# Estimates from a network trained on simulations for known or invented materials (not first-principles results)

[ML-r2SCAN] HfGa₂Ge (space group I4/mmm, no. 139): elastic constant (C33) = 191 GPa